| formula | space group | method | electron effective mass [m0] |
|---|---|---|---|
| silver hexafluorosilicate | C2/m, No. 12 | ML-r2SCAN+rVV10 | 0.58 |
| Cd2AgBi3Se2S5 | P2_1/c, No. 14 | ML-DFT (r2SCAN) | 0.35 |
| CsAgPaSe3 | P2_1/m, No. 11 | ML-r2SCAN+rVV10 | 12.7 |
| Rb3GaO3 | C2/m | ML-DFT (r2SCAN) | 0.40 |
| Cs2AgBi | P63/mmc | ML-r2SCAN+rVV10 | 0.188 |
| Cs3ScSb2 | Ibam, No. 72 | ML-r2SCAN+rVV10 | 0.83 |
| NaBa16Ag7Sc8O32 | I4/mmm | ML-DFT (r2SCAN) | 0.96 |
| CsMoCl6 | R-3m, No. 166 | ML-r2SCAN+U+rVV10 | 3.5 |